Estimated by a model fitted to DFT

## orthorhombic Ge<sub>2</sub>ON<sub>2</sub>(110)/orthorhombic PtO<sub>2</sub>(010)
surrogate r²SCAN+rVV10 results
work of interfacial separation: 1.71 J/m2

## cubic BaNbO<sub>3</sub>(110)/FeB-type ZrGe(001)
surrogate r²SCAN+rVV10 results
work of interfacial separation: 1.17 J/m2

## AgMg(110) in contact with LaPO<sub>4</sub>(010)
surrogate r²SCAN+rVV10 results
remark: this method failed a lab check: a work of adhesion's change between two substrates
work of separation (WoS): 0.57 J/m2

## tetragonal Nb<sub>5</sub>Te<sub>4</sub>(100)/rhombohedral BiAlO<sub>3</sub>(11-20)
surrogate r²SCAN+rVV10 results
remark: this method failed a lab check: work of separation
work of interfacial separation: 0.82 J/m2